ML estimates

Crystal & Functional & Remark & Result \\
\hline
a-Ta–Al–La–Si–O (13.2 at.% Ta, 10.2 at.% Al, 6.4 at.% La, 4.1 at.% Si and 66.1 at.% O) & ML-HSE06 & a learned potential made the glass & estimated Eg including tail states 5.14 eV \\
a-La–Si–O–N (22.6 at.% La, 18.5 at.% Si, 35.4 at.% O and 23.6 at.% N) & ML-r²SCAN & a learned potential made the glass & estimated Eg including tail states 2.96 eV \\
amorphous Si61La37Ti2 oxide & ML-HSE06 & a learned potential made the glass & estimated Eg including tail states 5.56 eV \\
a-GaSiSbTeSe (atomic ratio Ga:Si:Sb:Te:Se = 18:13:17:44:8) & ML-HSE06 & a learned potential made the glass & estimated Eg (without band tails) 1.65 eV \\
a-Si–Ti–Ta–O (27.7 at.% Si, 3 at.% Ti, 2.3 at.% Ta and 67.1 at.% O) & ML-HSE06 & a learned potential made the glass & estimated Eg including tail states 5.34 eV \\
amorphous Si55Ta35Al10 oxynitride with 40% N & ML-HSE06 & a learned potential made the glass & estimated Eg including tail states 3.32 eV \\
a-Si–Ta–Al–O–N (25.3 at.% Si, 9.3 at.% Ta, 1.1 at.% Al, 42.5 at.% O and 21.9 at.% N) & ML-HSE06 & a learned potential made the glass & estimated Eg including tail states 3.34 eV \\
amorphous Si72Sc28 oxynitride with 22% N & ML-HSE06 & a learned potential made the glass & estimated Eg including tail states 4.47 eV \\
amorphous Si19Sb10Se71 & ML-r2SCAN+D3 & a learned potential made the glass & estimated Eg (without band tails) 1.84 eV \\
a-GeSbTeS (atomic ratio Ge:Sb:Te:S = 27:17:48:8) & ML-HSE06 & a learned potential made the glass & estimated Eg (without band tails) 1.30 eV \\
a-Si–Sc–O (21.4 at.% Si, 14.3 at.% Sc and 64.3 at.% O) & ML-HSE06 & a learned potential made the glass & estimated Eg including tail states 5.60 eV \\
amorphous Al47Sc28Ta25 oxide & ML-HSE06 & a learned potential made the glass & estimated Eg including tail states 5.09 eV \\
a-GeSiAsS (atomic ratio Ge:Si:As:S = 28:7:15:50) & ML-r2SCAN+D3 & a learned potential made the glass & estimated Eg (without band tails) 1.85 eV \\
a-Si–Al–O–N (32.1 at.% Si, 5.2 at.% Al, 43.9 at.% O and 18.8 at.% N) & ML-r²SCAN & a learned potential made the glass & estimated Eg including tail states 3.90 eV \\
amorphous Si8Se92 & ML-r2SCAN+D3 & a learned potential made the glass & estimated Eg (without band tails) 1.73 eV \\
amorphous Si50Al40Ta10 oxide & ML-HSE06 & a learned potential made the glass & estimated Eg including tail states 5.27 eV \\
a-Al$_{4}$Ga$_{47}$Ge$_{16}$S$_{8}$Sb$_{25}$ & ML-r2SCAN+D3 & a learned potential made the glass & estimated Eg (without band tails) 1.39 eV \\
amorphous Si83Ta17 oxynitride with 20% N & ML-HSE06 & a learned potential made the glass & estimated Eg including tail states 3.60 eV \\
a-Si–Al–Y–O (19.5 at.% Si, 9.4 at.% Al, 7.2 at.% Y and 63.9 at.% O) & ML-r²SCAN & a learned potential made the glass & estimated Eg including tail states 4.65 eV \\
a-La–Mg–Si–O (19.8 at.% La, 11.3 at.% Mg, 9.3 at.% Si and 59.6 at.% O) & ML-r²SCAN & a learned potential made the glass & estimated Eg including tail states 4.16 eV \\
a-Ga–Si–O (20.6 at.% Ga, 16.2 at.% Si and 63.2 at.% O) & ML-HSE06 & a learned potential made the glass & estimated Eg including tail states 4.79 eV \\
a-GeSiS (atomic ratio Ge:Si:S = 39:20:41) & ML-r2SCAN+D3 & a learned potential made the glass & estimated Eg (without band tails) 1.56 eV \\
amorphous Si32Te68 & ML-r2SCAN+D3 & a learned potential made the glass & estimated Eg (without band tails) 1.36 eV \\
a-Mg–Si–Ta–O–N (15.6 at.% Mg, 15.6 at.% Si, 8.8 at.% Ta, 42.6 at.% O and 17.4 at.% N) & ML-HSE06 & a learned potential made the glass & estimated Eg including tail states 3.87 eV \\